{"compound": "WV2Ti4", "space_group": "R-3m", "method": "ML-r²SCAN", "lowest plasmon frequency [eV]": 11.0}
{"compound": "Eu3InO", "space_group": "Pm-3m", "method": "ML-r2SCAN+rVV10", "lowest plasmon frequency [eV]": 10.1}
{"compound": "Pt3Ho2Ga", "space_group": "P4/mmm", "method": "ML-r²SCAN", "lowest plasmon frequency [eV]": 13.1}
{"compound": "ZnAgCa", "space_group": "Ima2", "method": "ML-r²SCAN", "lowest plasmon frequency [eV]": 9.8}